Machine-learning estimates, not calculations

Nb2Se3(10-1) (P2_1/m) grown on BaSe(100) (Fm-3m) | surrogate r2SCAN+rVV10 (remark: this method failed a lab check: work of separation) | W_sep 0.44 J/m²
Fm-3m VH2(111) on Pmmn Cu3Al(100) | surrogate r2SCAN+rVV10 | W_sep 2.27 J/m²
BaZrO3(110) (Pm-3m) grown on InTaO4(110) (P2/c) | surrogate r2SCAN+rVV10 | W_sep 1.94 J/m²
Fm-3m NaBr(110) on P3221 CaIr2P2(10-10) | surrogate r2SCAN+rVV10 | W_sep 0.56 J/m²
CuAu(101) on top of HfO2(110) (polar orthorhombic hafnia structure) | surrogate r2SCAN+rVV10 (remark: this method failed a lab check: a work of adhesion's change between two substrates) | W_sep 1.24 J/m²
Sr2Ru3O10(10-1) (C2/m) grown on TiRu(110) (Pm-3m) | surrogate r2SCAN+rVV10 | W_sep 5.21 J/m²
HfRu(100) (Pm-3m) grown on Ta(100) (Im-3m) | surrogate r2SCAN+rVV10 | W_sep 6.8 J/m²
LiTl(100) (Pm-3m) grown on Na2PtO2(001) (Immm) | surrogate r2SCAN+rVV10 (remark: this method failed a lab check: work of separation) | W_sep 1 J/m²
CoAl(100) (Pm-3m) grown on LaRu2(111) (Fd-3m) | surrogate r2SCAN+rVV10 | W_sep 3.7 J/m²
PtSn(10-11) (P6_3/mmc) grown on Ga2O3(100) (C2/m) | surrogate r2SCAN+rVV10 (remark: this method failed a lab check: work of separation) | W_sep 0.83 J/m²
FePd(001) (P4/mmm) grown on Sr2Nb2O7(010) (Cmc2_1) | surrogate r2SCAN+rVV10 (remark: this method failed a lab check: work of separation) | W_sep 1.43 J/m²
Sb2Se3(100) (Pnma) grown on BaZnOS(010) (Cmcm) | surrogate r2SCAN+rVV10 | W_sep 0.35 J/m²